Learned estimates of DFT results for possibly hypothetical materials (not simulated directly)

When ScAl3 on c-BN(001) is calculated with ML-DFT (r2SCAN), the interfacial energy per unit area (γ_int) is 2.48 J m-2.

We ran ML-DFT (r2SCAN) on a NbIr/beryllium telluride (110) Schottky contact and found that its interfacial energy per unit area (γ_int) is 1.14 J m-2.

When TiAl on Si(110), with segregated As is calculated with ML-DFT (r2SCAN), the interfacial energy per unit area (γ_int) is 0.30 J m-2.

We ran ML-DFT (r2SCAN) on a tantalum nitride/gallium antimonide (100) Schottky contact and found that its interfacial energy per unit area (γ_int) is -0.31 J m-2.

When a BaSi6/silicon(110) Schottky contact is calculated with ML-DFT (r2SCAN), the interfacial energy per unit area (γ_int) is 0.45 J m-2.

We ran ML-DFT (r2SCAN) on a nickel diantimonide/Cd2SeTe(001) Schottky contact and found that its interfacial energy per unit area (γ_int) is 0.76 J m-2.

We ran ML-DFT (r2SCAN) on a ScPd/gallium phosphide (110) Schottky contact and found that its interfacial energy per unit area (γ_int) is -0.08 J m-2.

We ran ML-DFT (r2SCAN) on ScGe on GaP(001) and found that its interfacial energy per unit area (γ_int) is -0.25 J m-2.

We ran ML-DFT (r2SCAN) on a dimolybdenum carbide/aluminum arsenide (001) Schottky contact and found that its interfacial energy per unit area (γ_int) is 1.82 J m-2.

When a niobium digermanide/gallium phosphide (100) Schottky contact is calculated with ML-DFT (r2SCAN), the interfacial energy per unit area (γ_int) is 1.16 J m-2.

We ran ML-DFT (r2SCAN) on a HfGa3/silicon(111) Schottky contact, with Pt segregated at the interface and found that its interfacial energy per unit area (γ_int) is 0.38 J m-2.

When a Ta2Se/cadmium telluride (110) Schottky contact is calculated with ML-DFT (r2SCAN), the interfacial energy per unit area (γ_int) is 0.20 J m-2.

When a vanadium/diamond(100) Schottky contact is calculated with ML-DFT (r2SCAN), the interfacial energy per unit area (γ_int) is 2.54 J m-2.

We ran ML-DFT (r2SCAN) on a Hf2Au/InAlAs2(001) Schottky contact and found that its interfacial energy per unit area (γ_int) is 0.34 J m-2.

We ran ML-DFT (r2SCAN) on a TaMoN/zinc oxide (000-1) Schottky contact and found that its interfacial energy per unit area (γ_int) is -2.55 J m-2.

When a zirconium tritelluride/germanium(100) Schottky contact is calculated with ML-DFT (r2SCAN), the interfacial energy per unit area (γ_int) is 0.58 J m-2.